Properties predicted by machine learning for materials that may not exist:

Sn₀.₀₉₃₇₅Ge₀.₉₀₆₂₅/Ge₀.₈₁₂₅Si₀.₁₈₇₅ heterojunction on a (001) Si₀.₂₅Ge₀.₇₅ substrate | ML-HSE06 + spin-orbit coupling (remark: this method failed a lab check) | valence-band edge of Ge₀.₉₀₆₂₅Sn₀.₀₉₃₇₅ above that of Si₀.₁₈₇₅Ge₀.₈₁₂₅ 0.40 eV
MoNi₄/InP (100) contact | ML-DFT-r2SCAN | specific interfacial energy -0.01 J/m2